Estimated by a model fitted to DFT

- P4/mmm MnPt(110) on P42/mnm MgF2(110): ML-predicted r2SCAN+rVV10 (remark: this method failed a lab check: work of separation) interface separation energy 0.7 J/m²
- Fm-3m Ir(111) on Fm-3m CaO(100): ML-predicted r2SCAN+rVV10 (remark: this method failed a lab check: work of separation) interface separation energy 1.2 J/m²
- tetragonal yttrium disilicide (001)/cubic TbZn(100) interface: ML-predicted r2SCAN+rVV10 interface separation energy 2.8 J/m²
- cubic indium monotelluride (111)/cubic titanium nitride (100) interface: ML-predicted r2SCAN+rVV10 interface separation energy 0.8 J/m²
- cubic niobium-tin(110)/orthorhombic Ba2ZnBi2(010) interface: ML-predicted r2SCAN+rVV10 (remark: this method failed a lab check: work of separation) interface separation energy 1.5 J/m²
- orthorhombic InSbS3(001)/rhombohedral scandium borate (10-14) interface: ML-predicted r2SCAN+rVV10 interface separation energy 0.4 J/m²
- cubic YPt2(100)/tetragonal HfSiS(001) interface: ML-predicted r2SCAN+rVV10 interface separation energy 1.4 J/m²
- cubic nickel monoaluminide (110)/cubic aluminum arsenide (110) interface: ML-predicted r2SCAN+rVV10 (remark: this method failed a lab check: work of separation) interface separation energy 1.6 J/m²
- cubic PtAl(111)/cubic Co2FeAl(111) interface: ML-predicted r2SCAN+rVV10 interface separation energy 4.7 J/m²
- cubic TaIr3(110)/trigonal titanium ditelluride (0001) interface: ML-predicted r2SCAN+rVV10 interface separation energy 2 J/m²
- rhombohedral nickel chloride (0001)/cubic indium phosphide (110) interface: ML-predicted r2SCAN+rVV10 interface separation energy 0.2 J/m²
- hexagonal Y5Si3(0001)/tetragonal thallium indium ditelluride (100) interface: ML-predicted r2SCAN+rVV10 (remark: this method failed a lab check: work of separation) interface separation energy 1.8 J/m²
- hexagonal technetium(10-11)/cubic aluminum(111) interface: ML-predicted r2SCAN+rVV10 interface separation energy 4.7 J/m²
- hexagonal magnesium(10-10)/cubic gallium antimonide (100) interface: ML-predicted r2SCAN+rVV10 (remark: this method failed a lab check: work of separation) interface separation energy 1.1 J/m²
- cubic HoHg(100)/cubic magnesium scandium sulfide (100) interface: ML-predicted r2SCAN+rVV10 (remark: this method failed a lab check: work of separation) interface separation energy 2.1 J/m²
- cubic NdCd(100)/cubic gallium phosphide (100) interface: ML-predicted r2SCAN+rVV10 (remark: this method failed a lab check: work of separation) interface separation energy 3.5 J/m²
- Pm-3n V3Sn(110) on P4/nmm InBi(001): ML-predicted r2SCAN+rVV10 interface separation energy 2.9 J/m²
- cubic lead selenide (110)/monoclinic Ga4GeO8(001) interface: ML-predicted r2SCAN+rVV10 interface separation energy 1 J/m²
- F-43m AlSb(100) on P-4m2 InGaSb2(001) [zincblende (100)]: ML-predicted r2SCAN+rVV10 interface separation energy 2 J/m²
- indium(101)/ruthenium diboride (110) (ruthenium diboride structure): ML-predicted r2SCAN+rVV10 (remark: this method has passed no lab check, and failed one on pairs that react) work of interfacial separation per unit area 1.8 J/m²
- cubic potassium tantalate (100)/cubic strontium fluoride (110) interface: ML-predicted r2SCAN+rVV10 interface separation energy 0.5 J/m²
- cubic lanthanum tristannide (100)/orthorhombic AuSn4(010) interface: ML-predicted r2SCAN+rVV10 interface separation energy 1.5 J/m²
- cubic aluminum arsenide (110)/cubic copper niobium sulfide (110) interface: ML-predicted r2SCAN+rVV10 interface separation energy 0.9 J/m²
- orthorhombic V3B4(001)/tetragonal CdZnTe2(112) [zincblende (110)] interface: ML-predicted r2SCAN+rVV10 (remark: this method failed a lab check: work of separation) interface separation energy 1.9 J/m²
- rhombohedral rhodium trifluoride (01-12)/monoclinic scandium tantalate (010) interface: ML-predicted r2SCAN+rVV10 interface separation energy 1.6 J/m²
- rhombohedral Pt3Te4(0001)/cubic YPt2(111) interface: ML-predicted r2SCAN+rVV10 interface separation energy 1.9 J/m²
- P63/mmc Pt2Si3(0001) on P6422 TaSi2(10-10): ML-predicted r2SCAN+rVV10 interface separation energy 3.2 J/m²
- hexagonal nickel arsenide (10-10)/rhombohedral magnesium titanate (01-12) interface: ML-predicted r2SCAN+rVV10 (remark: this method failed a lab check: work of separation) interface separation energy 0.6 J/m²
- P42/mnm MoO2(101) on P6/mmm BaAg5(11-21): ML-predicted r2SCAN+rVV10 interface separation energy 1.5 J/m²
- cubic sodium hydride (100)/tetragonal SrZnF4(001) interface: ML-predicted r2SCAN+rVV10 interface separation energy 0.5 J/m²
- Fm-3m Pt(100) on Fm-3m ErSb(100): ML-predicted r2SCAN+rVV10 interface separation energy 3.3 J/m²
- cubic LuRh2(100)/cubic zinc sulfide (110) interface: ML-predicted r2SCAN+rVV10 (remark: this method failed a lab check: work of separation) interface separation energy 1.9 J/m²